ML-r²SCAN+rVV10 predicts that a Co(0001) coating on C49-type TiSi2(111) (remark: this method failed a lab check) has a work of separation of 3.62 J/m².

ML-r²SCAN+rVV10 gives a CuAu(101) coating on polar orthorhombic hafnia-type HfO2(210) (remark: this method failed a lab check) a work of separation of 1.07 J/m².

ML-r²SCAN+rVV10 gives an AgMg(110) coating on TiO2-terminated BaTiO3(001) (remark: this method failed a lab check) a work of separation of 1.48 J/m².

ML-r²SCAN+rVV10 gives a Co(0001) coating on Sc2O3(110) (remark: this method failed a lab check) a work of separation of 1.35 J/m².

ML-r²SCAN+rVV10 predicts that an Y(0001) coating on Ta2C(01−12) (remark: this method failed a lab check) has a work of separation of 3.25 J/m².

ML-r²SCAN+rVV10 gives Ag(111) on MgF2(101) (rutile structure) (remark: this method failed a lab check) a work of separation of 0.44 J/m².

ML-r²SCAN+rVV10 predicts that La(111) on CaO(110) (rock salt structure) (remark: this method failed a lab check) has a work of separation of 1.71 J/m².

ML-r²SCAN+rVV10 predicts that a Co(0001) coating on TaN-terminated Ta2N(10−11) (remark: this method failed a lab check) has a work of separation of 3.25 J/m².

ML-r²SCAN+rVV10 predicts that K(110) on Al2SiO5(001) (andalusite structure) (remark: this method failed a lab check) has a work of separation of 0.89 J/m².

ML-r²SCAN+rVV10 predicts that a CoAl(110) coating on MgO(110) (remark: this method failed a lab check) has a work of separation of 2.05 J/m².

ML-r²SCAN+rVV10 gives Ag(001) on Al-ended LiAlO2(101) (γ-LiAlO2 structure) (remark: this method failed a lab check) a work of separation of 0.97 J/m².

ML-r²SCAN+rVV10 predicts that an Al(001) coating on NiSi2(110) (remark: this method failed a lab check) has a work of separation of 2.09 J/m².

ML-r²SCAN+rVV10 predicts that Zn(0001) on CaCO3(10−14) (calcite structure) (remark: this method failed a lab check) has a work of separation of 0.44 J/m².

ML-r²SCAN+rVV10 gives a Ni(111) coating on MgSiN2(100) (remark: this method failed a lab check) a work of separation of 2.39 J/m².

ML-r²SCAN+rVV10 predicts that an Ir(001) coating on YPO4(100) (remark: this method failed a lab check) has a work of separation of 1.02 J/m².

ML-r²SCAN+rVV10 predicts that a CoAl(110) coating on TiAl-terminated Ti3AlN(001) (remark: this method failed a lab check) has a work of separation of 3.50 J/m².